Pb(111) in contact with anatase-type TiO2(001) / ML-r2SCAN+rVV10 / film–substrate separation: 2.4 Å
CoAl(110) in contact with TiB(210) / ML-r2SCAN+rVV10 / film–substrate separation: 1.7 Å
Fe(110) in contact with Ta-terminated Ta2AlC(0001) / ML-r2SCAN+rVV10 / film–substrate separation: 2.2 Å
Au(111) on LiF(001) (rock salt structure) / ML-r2SCAN+rVV10 / film–substrate separation: 3.0 Å
Ni(001) on ReB2(10−10) (rhenium diboride structure) / ML-r2SCAN+rVV10 / film–substrate separation: 1.7 Å
Mo(110) in contact with RhSi(110) / ML-r2SCAN+rVV10 / film–substrate separation: 1.8 Å
Ti(0001) on MgSiN2(010) (β-NaFeO2 structure) / ML-r2SCAN+rVV10 / film–substrate separation: 1.4 Å
Ag(111) in contact with TaC(001) / ML-r2SCAN+rVV10 / film–substrate separation: 2.6 Å
RuAl(110) in contact with MgF2(110) / ML-r2SCAN+rVV10 / film–substrate separation: 2.1 Å
Nb(110) in contact with MoN-terminated MoN(11−20) / ML-r2SCAN+rVV10 / film–substrate separation: 1.8 Å
Re(0001) in contact with PbF2(111) / ML-r2SCAN+rVV10 / film–substrate separation: 2.1 Å
Co(0001) in contact with BaO(001) / ML-r2SCAN+rVV10 / film–substrate separation: 2.5 Å
Bi(0001) in contact with SrO(001) / ML-r2SCAN+rVV10 / film–substrate separation: 3.2 Å
Zr(0001) on ZnO(11−20) (wurtzite structure) / ML-r2SCAN+rVV10 / film–substrate separation: 1.4 Å
Co(0001) in contact with WC-terminated W2C(110) / ML-r2SCAN+rVV10 / film–substrate separation: 1.4 Å
Zr(0001) in contact with rock salt-type TaN(110) / ML-r2SCAN+rVV10 / film–substrate separation: 1.9 Å